Estimated by a model fitted to DFT

{"formula": "Ti2AlC(0001) (P63/mmc) on a copper(I) iodide (111)A (F-43m) substrate", "xc": "ML-predicted r2SCAN+rVV10", "remark": "this method failed a lab check: work of separation", "work of separation [J m⁻²]": 1.43}
{"formula": "lithium(100) (Im-3m) on a Ta4AlC3(0001) (P63/mmc) substrate", "xc": "ML-predicted r2SCAN+rVV10", "work of separation [J m⁻²]": 2.1}
{"formula": "F-43m ThNiSn(110) on Pnma LaGaO3(100)", "xc": "ML-predicted r2SCAN+rVV10", "work of separation [J m⁻²]": 1.82}
{"formula": "potassium uranate (001) (I4/mmm) on a titanium dioxide (100) (P42/mnm) substrate", "xc": "ML-predicted r2SCAN+rVV10", "work of separation [J m⁻²]": 0.44}